Task: estimate the ML-GGA-PBEsol result for TbYHfGa₃ in P4mm.
Answer: E_form -0.54 eV per atom

Task: estimate the ML-r²SCAN result for AuCuCdSiSe₄ in Pc.
Answer: E_form -0.40 eV per atom

Q: What does ML-r2SCAN+rVV10 give for Mn₂VS₄ in Imma?
A: The E_form is -1.09 eV per atom.

Q: What does ML-r²SCAN give for La₆Y₂PS₃N₃ in R3̄m?
A: The E_form is -1.91 eV per atom.